These calculated values have been blurred a little, so none is exact

We ran approximate HSE06 on a defect pair of Fe incorporated on the Ga sublattice and C incorporated on the O sublattice in β-Ga2O3 (space group C2/m) and found that its pair binding energy (energy cost of separating the pair) for (C_O–Fe_Ga)³⁺ from C_O³⁺ + Fe_Ga⁰ is 0.45 eV.

We ran approximate HSE06 on a defect pair of Y incorporated on the Al sublattice and Sc incorporated on the Al sublattice in wurtzite AlN (space group P63mc) and found that its pair binding energy (energy cost of separating the pair) for (Sc_Al–Y_Al)¹⁻ from Sc_Al⁰ + Y_Al⁰ + e⁻ is 0.04 eV.

When a defect pair of H at an interstitial site and Sn incorporated on the Hf sublattice in m-HfO2 is calculated with approximate HSE06, the pair binding energy (energy cost of separating the pair) for (Sn_Hf–H_i)¹⁺ from Sn_Hf⁰ + H_i¹⁺ is -0.12 eV.

We ran approximate HSE06 on a defect pair of N at a substitutional site and N at a substitutional site in diamond cubic Si (space group Fd-3m) and found that its pair binding energy (energy cost of separating the pair) for Fermi energy at the valence band edge is 2 eV.

When a defect pair of an O monovacancy and La incorporated on the Al sublattice in alpha-Al2O3 (space group R-3c) is calculated with approximate HSE06 (remark: a lower state of La_Al–v_O(+3) may be missing), the pair binding energy (energy cost of separating the pair) for Fermi energy at the valence band edge is 1.9 eV.